KAg3S2? ML-estimated melting temperature is 1100 K.
The material of interest, F (Im-3m), has an ML-estimated melting point of 86.2 K.
Room-temperature ML-estimated temperature of fusion of Rb3GaBr6: 740 K